an ML model of the study of adsorption in HSE06+D4 (starting from r2SCAN's structures) predicts that a (001)-oriented surface of palladium telluride (Pd5Te2) in C2/c has a S* adsorption energy ΔE_ads (hybrid DFT, HSE06+D4) of -0.7 eV.

ML-r2SCAN+rVV10 gives KLaS2(10-14) (R-3m) grown on MgSiN2(010) (Pna2_1) (remark: this method failed a lab check) a work of interfacial separation of 0.9 J m-2.

ML-r2SCAN with hybrid band edges gives amorphous Hf0.7Lu0.3O1.85 on 4H-SiC (remark: a learned potential made the glass; this method failed a lab check) a ΔEc (Hf0.7Lu0.3O1.85 relative to 4H-SiC) of 0.7 eV.

ML-DFT (r2SCAN) predicts that a (20-1)-oriented surface of gallium monoarsenide (GaAs) in C2/m has an ionization potential (IP) of 5.0 eV.